# Approximate values from a learned model (not calculations)

Ga2RhY6 [P-62m] was studied in ML-DFT (r2SCAN), where its bulk modulus equals 62 GPa.
Cr on H's site in FeO(OH) [Pnma] was studied in ML-r²SCAN with HSE06 band edges (remark: further charges may be stable), where its transition level above valence band (+1/0) equals 2.75 eV.